Rough figures, taken from calculations and perturbed at random

- alpha-Al2O3 (space group R-3c), Mg on Al's site next to Zr on Al's site: approximate HSE06 hybrid DFT transition level above valence band (-1/-2) 8.07 eV
- beta-Ga2O3 (space group C2/m), S on O's site next to interstitial O: approximate HSE06 hybrid DFT (remark: S_O–O_i(+4) can rearrange into a lower defect; S_O–O_i(+4) may not be converged; the host may rearrange around S_O–O_i(+4); S_O(+4) may not be converged; the host may rearrange around S_O(+4)) binding energy (positive if they attract) (S_O(+4) + O_i(0) → S_O–O_i(+4)) 0.94 eV
- SiC (space group P63mc), Br migration by the interstitial mechanism, 4H, charge -1: approximate r2SCAN meta-GGA migration barrier (within the (0 0 1) plane) 1.28 eV
- monoclinic hafnium(IV) oxide, substitutional aluminum on the hafnium site paired with substitutional silicon on the hafnium site: approximate HSE06 hybrid DFT (remark: the host may rearrange around Al_Hf–Si_Hf(+2); the host may rearrange around Al_Hf(+1)) binding energy (positive if they attract) (Fermi level at the host's own trapped hole's level) 0.78 eV
- c-diindium trioxide, substitutional nitrogen on the oxygen site paired with substitutional tungsten on the indium site: approximate HSE06 hybrid DFT transition level above valence band (+4/+2) 0.8 eV
- MgO (space group Fm-3m), interstitial H next to interstitial H: approximate HSE06 hybrid DFT transition level above valence band (0/-2) 6.09 eV
- wurtzite GaN (space group P63mc), Fe on Ga's site next to S on N's site: approximate HSE06 hybrid DFT binding energy (positive if they attract) (Fe_Ga(0) + S_N(+1) → Fe_Ga–S_N(+1)) -0.03 eV
- low quartz (silicon(IV) oxide), substitutional magnesium on the silicon site paired with substitutional phosphorus on the silicon site: approximate HSE06 hybrid DFT binding energy (positive if they attract) (Mg_Si(-1) + P_Si(+1) → Mg_Si–P_Si(0)) 2.15 eV
- monoclinic ZrO2 (space group P21/c), Sr on Zr's site next to a vacancy of O: approximate HSE06 hybrid DFT (remark: the host may rearrange around Sr_Zr–v_O(+2)) transition level above valence band (+2/0) 1.36 eV
- TiO2 (space group I41/amd), Cl migration by the interstitial mechanism, anatase, charge +1: approximate HSE06 hybrid DFT migration barrier (within the (0 0 1) plane) 0.33 eV
- BN (space group F-43m), Mg on B's site next to a vacancy of B: approximate HSE06 hybrid DFT (remark: Mg_B–v_B can rearrange into a lower defect) transition level above valence band (-1/-2) 3 eV
- zinc-blende GaAs (space group F-43m), S on As's site next to Sn on Ga's site: approximate HSE06 hybrid DFT transition level above valence band (+2/0) 0.4 eV
- diamond cubic Si (space group Fd-3m), Al on Si's site next to Al on Si's site: approximate HSE06 hybrid DFT transition level above valence band (0/-1) 0.75 eV
- wurtzite aluminium nitride, carbon interstitial migration, 2- charge state: approximate HSE06 hybrid DFT (remark: In r2SCAN a form with the displaced host atom further from the guest, or the host further rearranged, lies up to 0.1 eV below the lowest compact form) migration barrier (in all three dimensions) 1.89 eV
- ordered Hf0.5Zr0.5O2 (space group Pc, monoclinic), substitutional gallium on the hafnium site paired with substitutional tantalum on the hafnium site, long-range-ordered alloy: approximate HSE06 hybrid DFT transition level below conduction band (0/-1) 0.53 eV
- red copper oxide (Cu2O) (space group Pn-3m, cubic), oxygen-site vacancy paired with an oxygen-site vacancy: approximate HSE06 hybrid DFT binding energy (positive if they attract) (v_O(0) + v_O(0) → v_O–v_O(0)) 0.18 eV